formula  symmetry  case  functional  remark  result
orthorhombic HfInAuO₅  No. 19  -  ML-r2SCAN+U  -  mean linear thermal expansion at 300 K 6 ppm/K
MgHf3N4  R-3m  -  ML-r2SCAN, quasi-harmonic to first order  -  mean linear thermal expansion at 300 K by r2SCAN 8 10⁻⁶/K
monoclinic NiLu₂O₅  No. 14  temp. 300 K  ML-r2SCAN+U  -  isotopically pure lattice thermal conductivity 4 W/(m K)
trigonal Sn₂Cu₅S₇  No. 162  -  ML-rVV10  -  energy of formation -0.3 eV/atom
C6H5Cs2BrPd5S  P21/c  -  ML-r2SCAN+rVV10  -  mean electron mass 1.1 m_e
Ta3AgS3Cl8  P3m1  -  ML-DFT-HSE06  -  estimated band gap 1.8 eV
monolayer TiS3 on graphite  -  -  ML-r2SCAN+rVV10 with HSE06 band edges  this method failed a lab check  electron barrier 0.3 eV
monoclinic NaLaSe₂O₈  No. 12  temp. 300 K  ML-r2SCAN+U  -  isotopically pure lattice thermal conductivity 1.2 W/(m K)
Pnma NiSi(001)/P2₁/m In₆S₇(001)  -  -  ML-r2SCAN+rVV10  this method failed a lab check  work of separation 1.2 J/m²
orthorhombic AuIrTa  No. 44  -  ML-DFT-r2SCAN  -  estimated band gap 0.0 eV
orthorhombic SeRuF₂  No. 29  (201) surface plane  ML-r2SCAN+rVV10  -  surface energy 0.7 J/m2
Fm3̄m TaN(100)/P3̄m1 CaZn₂P₂(101̄1) interface  -  -  ML-r2SCAN+rVV10 with HSE06 band edges  this method failed a lab check  electron barrier 0.5 eV
amorphous Ni₀.₆₆Nb₀.₂₇Ba₀.₀₇  -  -  ML-DFT-r2SCAN  a learned potential made the glass  formation energy 0.0 eV/atom
monoclinic C₁₀H₁₆CoN₂O₄S₄  No. 14  -  ML-r2SCAN+rVV10  -  estimated band gap 1.5 eV
monolayer α-In2Se3 (tetrahedral In down) on As(01-12)  -  -  ML-r2SCAN+rVV10  -  unrelaxed work of separation 0.3 J/m²
tetragonal Zr₂B  No. 140  (112) surface plane  ML-DFT-PBEsol  -  work function 3.1 eV